Rough figures, taken from calculations and perturbed at random

approximate HSE06 hybrid DFT run on aluminum nitride AlN, (Sc_Al + Ge_Al) complex finished: binding energy (isolated defects minus complex) for EF at midgap = 0.12 eV
approximate HSE06 hybrid DFT run on α-Al2O3 (R-3c), (Hf_Al + C_Al) complex finished: binding energy (isolated defects minus complex) for EF at the VBM = -0.17 eV
approximate HSE06 hybrid DFT run on m-HfO2, (H_i + V_Hf) complex (remark: the host may rearrange around v_Hf–H_i(+1); v_Hf(+1) can rearrange into a lower defect; the host may rearrange around v_Hf(+1); a lower state of v_Hf(+1) may be missing) finished: binding energy (isolated defects minus complex) for Fermi level at the host's own trapped hole's level = 0.34 eV
approximate HSE06 hybrid DFT run on 2H-MoS2, (V_Mo + Nb_Mo) complex finished: binding energy (isolated defects minus complex) for EF at midgap = 0.35 eV
approximate HSE06 hybrid DFT run on rutile TiO2, (V_O + Mg_Ti) complex (remark: sensitive to the host's soft mode) finished: binding energy (isolated defects minus complex) for (Mg_Ti–V_O)′ formed from Mg_Ti′′ + V_O^{•} = -0.35 eV
approximate HSE06 hybrid DFT run on magnesium oxide MgO, (H_i + V_O) complex finished: binding energy (isolated defects minus complex) for (V_O–H_i)^{•••} formed from V_O^{••} + H_i^{•} = -0.73 eV
approximate HSE06 hybrid DFT run on Si, (In_Si + Bi_Si) complex finished: binding energy (isolated defects minus complex) for EF at midgap = 0.41 eV
approximate HSE06 hybrid DFT run on quartz (SiO2) (P3221), (Zr_Si + S_O) complex (remark: S_O–Zr_Si(+3) may not be converged; S_O(+2) may not be converged; the host may rearrange around S_O(+2)) finished: binding energy (isolated defects minus complex) for (S_O–Zr_Si)^{•••} formed from S_O^{••} + Zr_Si^{×} + h⁺ = 3.05 eV
approximate HSE06 hybrid DFT run on A-La2O3, (V_O + V_La) complex (remark: the host may rearrange around v_La–v_O(0); the host may rearrange around v_La(0)) finished: binding energy (isolated defects minus complex) for neutral defects = 5.84 eV
approximate HSE06 hybrid DFT run on 2H-WS2 (P63/mmc), (N_S + Cl_S) complex finished: binding energy (isolated defects minus complex) for EF at the CBM = 0.41 eV
approximate HSE06 hybrid DFT run on gallium nitride GaN, (C_N + C_Ga) complex finished: binding energy (isolated defects minus complex) for EF at the CBM = 1.06 eV
approximate HSE06 hybrid DFT run on monoclinic Ga2O3, (Hf_Ga + Cl_O) complex finished: binding energy (isolated defects minus complex) for neutral defects = -0.81 eV